These calculated values have been blurred a little, so none is exact

approximate HSE06 gives Ge on Si's site next to Si on C's site in 4H-SiC (remark: Ge_Si–Si_C(0) can rearrange into a lower defect) a complex binding energy, Ge_Si(0) + Si_C(0) → Ge_Si–Si_C(0) of -0.2 eV.

approximate HSE06 predicts that Sb on the Sn sublattice and Al at a site normally held by Sn on neighbouring sites in tetragonal rutile SnO2 has a transition level for +1/0 relative to the VBM of 0.8 eV.

approximate HSE06 predicts that Hf at an Al site next to substitutional Hf on the Al sublattice in alpha-Al2O3 (space group R-3c) has a stabilization energy of the pair in Hf_Al(0) + Hf_Al(+1) → Hf_Al–Hf_Al(+1) of 0.92 eV.

approximate r2SCAN predicts that Ti interstitial in charge state +2 in Y2O3 (bixbyite, unpaired electrons: 2) has a diffusion barrier (in all three dimensions) of 2.05 eV.

approximate HSE06 predicts that Ti substituting for Mg in MgO (space group Fm-3m) has a +2/+1 ionization level above the VBM of 3.02 eV.

approximate HSE06 gives the nearest-neighbour configuration of interstitial Cu and the Mg_Si substitutional defect in α-quartz SiO2 (remark: Mg_Si–Cu_i(+1) can rearrange into a lower defect; Mg_Si–Cu_i(0) can rearrange into a lower defect; Mg_Si–Cu_i can rearrange into a lower defect) a transition level below conduction band (+1/0) of 7.27 eV.

approximate HSE06 predicts that Li on Ga's site next to Li on Ga's site in beta-Ga2O3 (space group C2/m) has a binding energy in the neutral charge state of 1.65 eV.

approximate HSE06 predicts that Mg on C's site next to N on C's site in cubic diamond (C) has a position of the 0/-1 level above the VBM of 2.19 eV.

approximate r2SCAN predicts that N-site P with an adjacent N vacancy in TiN (space group Fm-3m) (rock-salt) has a diffusion barrier (in all three dimensions) of 3.86 eV.

approximate HSE06 gives H interstitial with charge -1 in cuprite Cu2O (remark: The lowest form's or the saddle's largest moves, in the smaller cell and then in HSE06, add up to over 0.8 Å, so HSE06's value is less sure) an activation energy for migration (in all three dimensions) of 0.59 eV.

approximate HSE06 gives a single Y atom replacing Hf and a single Y atom replacing Hf side by side in HfO2 (space group Pca21) (remark: the host may rearrange around Y_Hf–Y_Hf(+1); the host may rearrange around Y_Hf(+1)) a binding energy (positive if they attract) (Y_Hf(0) + Y_Hf(+1) → Y_Hf–Y_Hf(+1)) of 0.36 eV.

approximate HSE06 predicts that a nearest-neighbor pair of Zn substituting for Ga and substitutional Si on the Ga sublattice in InGaZnO4 (space group P2/m) (an ordered alloy) has a fixed-charge binding energy (q = +1) of 0.06 eV.

approximate HSE06 gives a single Ta atom replacing Hf directly beside substitutional N on the O site in Hf0.5Zr0.5O2 in hafnia's polar orthorhombic form, with Hf and Zr in alternate (001) planes a -1/-2 transition level relative to the CBM (downward) of 0.79 eV.

approximate HSE06 gives F substituting for O next to Sc on the Ti site in tetragonal SrTiO3 (remark: sensitive to the host's soft mode; the perfect host can distort, which the reference lacks) a binding energy with pair and constituents neutral of 2.66 eV.

approximate HSE06 gives substitutional Te on the Si sublattice paired with a N interstitial in c-Si a binding energy at E_F = mid-gap of 1.17 eV.

approximate HSE06 predicts that La on Zr's site next to Y on Zr's site in monoclinic ZrO2 (remark: the host may rearrange around La_Zr–Y_Zr(+1)) has a +1/0 level relative to the VBM of 0.38 eV.